Estimates for ideal, clean interfaces

According to ML-predicted r²SCAN+rVV10, rock-salt TbAs(100) on tetragonal Pd4Se(001) has a work of separation of 2.43 J/m2.
According to ML-predicted r²SCAN+rVV10, an Ag(001)/Sr-terminated SrMoO3(001) stack (remark: this method has passed no lab check, and failed one on pairs that react) has a work of separation of 1.02 J/m2.
At the ML-predicted r²SCAN+rVV10 level, fcc Cu(111) on cubic ZrB12(111) shows a work of separation of 4.3 J/m2.
According to ML-predicted r²SCAN+rVV10, orthorhombic LaRh(010) on cubic GaN(100) (remark: this method failed a lab check: work of separation) has a work of separation of 3.29 J/m2.